RaCa<sub>2</sub>Ti<sub>2</sub>H<sub>14</sub> (I4/mmm, no. 139) | ML-r2SCAN | vibrational free energy (200 K): 145.0 meV/atom